Estimated by a model fitted to DFT

{"compound": "BaCu2O2(001) deposited on Cs2S3(010)", "method": "estimated r2SCAN+rVV10", "work of separation W_sep [J/m^2]": 0.76}
{"compound": "NdCd(100) deposited on ZrNi3(10-10)", "method": "estimated r2SCAN+rVV10", "work of separation W_sep [J/m^2]": 3.38}
{"compound": "Y3Ge5(001) deposited on TaN(10-10) (P-6m2)", "method": "estimated r2SCAN+rVV10", "work of separation W_sep [J/m^2]": 1.42}
{"compound": "Pnma ZrGe(110) on Cmc21 Ca3Ti2O7(100)", "method": "estimated r2SCAN+rVV10", "remark": "this method failed a lab check: work of separation", "work of separation W_sep [J/m^2]": 1.16}
{"compound": "Cu(110) deposited on TaMoN(001)", "method": "estimated r2SCAN+rVV10", "work of separation W_sep [J/m^2]": 1.97}
{"compound": "InBi(001) deposited on VB(010)", "method": "estimated r2SCAN+rVV10", "work of separation W_sep [J/m^2]": 2.59}
{"compound": "YB12(111) deposited on Li2Te(111)", "method": "estimated r2SCAN+rVV10", "remark": "this method failed a lab check: work of separation", "work of separation W_sep [J/m^2]": 0.8}
{"compound": "Fm-3m PbTe(100) on P41212 TeO2(101)", "method": "estimated r2SCAN+rVV10", "work of separation W_sep [J/m^2]": 0.48}